Machine-learning estimates, not calculations

Within ML-estimated HSE06 hybrid DFT, a substitutional Be impurity at the In site neighboring a substitutional N impurity at the O site in bixbyite diindium trioxide is found to have an association energy (Be_In⁻ + N_O³⁺ ⇌ (Be_In-N_O)²⁺, > 0 is attractive) of 2.83 eV.

A substitutional Ca impurity at the Mg site neighboring a substitutional Ca impurity at the Mg site in magnesium monoxide was studied in ML-estimated HSE06 hybrid DFT, where its association energy (E_F at midgap, > 0 is attractive) equals -0.05 eV.

A substitutional Na impurity at the W site neighboring a native W interstitial in 2H-tungsten(IV) sulfide in P6₃/mmc, hexagonal was studied in surrogate HSE06 hybrid DFT (remark: shallow levels aren't counted), where its E(0/-) - E_VBM equals 0.49 eV.

Within estimated HSE06 hybrid DFT, Be at an interstitial site neighboring Na at an interstitial site in low quartz (silicon(IV) oxide) (remark: shallow levels aren't counted) is found to have an E(+/-) - E_VBM of 6.78 eV.

Within surrogate HSE06 hybrid DFT, a substitutional Sn impurity at the Hf site neighboring Fe at an interstitial site in baddeleyite-type hafnium(IV) oxide is found to have an association energy (neutral pair from neutral constituents, > 0 is attractive) of 0.24 eV.

Within ML-predicted HSE06 hybrid DFT, Cl on C's site next to Sn on C's site in C in Fd-3m (remark: shallow levels aren't counted) is found to have an E(2+/+) - E_VBM of 1.83 eV.

Migration of the P interstitial in β-gallium sesquioxide (1+ charge state) was studied in ML-r2SCAN meta-GGA, where its migration barrier equals 1.05 eV.

Migration of the Mn interstitial in rutile germanium(IV) oxide (2+ charge state) was studied in ML-predicted HSE06 hybrid DFT, where its migration barrier equals 0.49 eV.

Within ML-predicted r2SCAN meta-GGA, Ti-vacancy-assisted migration of Ti-site Ta in anatase titanium(IV) oxide (3- charge state) is found to have a migration barrier of 2.85 eV.

Within ML-estimated HSE06 hybrid DFT, a substitutional W impurity at the Zr site neighboring C at an interstitial site in m-zirconium(IV) oxide is found to have an association energy (E_F at the CBM, > 0 is attractive) of 0.71 eV.

Within ML-estimated HSE06 hybrid DFT, a substitutional Cu impurity at the La site neighboring a substitutional Mg impurity at the La site in rhombohedral perovskite lanthanum aluminium oxide is found to have an association energy (Cu_La⁰ + Mg_La⁰ ⇌ (Cu_La-Mg_La)⁰, > 0 is attractive) of 0.74 eV.

Within estimated HSE06 hybrid DFT, interstitial Be next to interstitial Li in wurtzite GaN in P63mc is found to have an association energy (E_F at the CBM, > 0 is attractive) of -0.13 eV.

A substitutional Lu impurity at the Hf site neighboring a substitutional Mn impurity at the Hf site in hafnon (hafnium(IV) silicate) was studied in surrogate HSE06 hybrid DFT (remark: shallow levels aren't counted), where its E(0/-) - E_VBM equals 1.52 eV.

Within ML-predicted HSE06 hybrid DFT, a substitutional Cl impurity at the O site neighboring a substitutional P impurity at the O site in cubic scandium sesquioxide (remark: shallow levels aren't counted) is found to have an E(-/2-) - E_VBM of 5.5 eV.

A substitutional Ti impurity at the Hf site neighboring Be at an interstitial site in ordered Hf₀.₅Zr₀.₅O₂ in Pc, monoclinic (compositionally ordered alloy) was studied in ML-estimated HSE06 hybrid DFT (remark: shallow levels aren't counted), where its E(3+/2+) - E_VBM equals 0.41 eV.

A substitutional Al impurity at the In site neighboring a substitutional C impurity at the P site in indium monophosphide was studied in surrogate HSE06 hybrid DFT, where its association energy (neutral pair from neutral constituents, > 0 is attractive) equals -0.08 eV.

Within ML-HSE06 hybrid DFT, a substitutional Be impurity at the Al site neighboring a substitutional F impurity at the O site in α-aluminum(III) oxide is found to have an association energy (Be_Al⁰ + F_O⁺ ⇌ (Be_Al-F_O)⁺, > 0 is attractive) of 0.49 eV.

Migration of the Mn interstitial in aluminium nitride (neutral charge state) was studied in surrogate r2SCAN meta-GGA, where its migration barrier equals 1 eV.

Zn on Y's site next to Zn on Y's site in cubic Y2O3 in Ia-3 was studied in ML-HSE06 hybrid DFT, where its association energy (Zn_Y⁰ + Zn_Y⁺ ⇌ (Zn_Y-Zn_Y)⁺, > 0 is attractive) equals 1.18 eV.

A substitutional La impurity at the Si site neighboring a substitutional La impurity at the Si site in beta-trisilicon tetranitride in P6₃/m, hexagonal was studied in surrogate HSE06 hybrid DFT (remark: shallow levels aren't counted), where its E_CBM - E(2+/+) equals 5.51 eV.

Within ML-HSE06 hybrid DFT, Pd at a substitutional site neighboring Mn at an interstitial site in elemental silicon is found to have an association energy (neutral pair from neutral constituents, > 0 is attractive) of 1.56 eV.

Migration of the Cd interstitial in 3C-carborundum (neutral charge state) was studied in ML-predicted r2SCAN meta-GGA, where its migration barrier equals 1.57 eV.

Ca on Ga's site next to interstitial H in zinc-blende GaSb in F-43m was studied in ML-HSE06 hybrid DFT, where its association energy (neutral pair from neutral constituents, > 0 is attractive) equals 1.35 eV.

Within estimated r2SCAN meta-GGA, migration of the La interstitial in cadmium(II) telluride (1+ charge state) is found to have a migration barrier of 1 eV.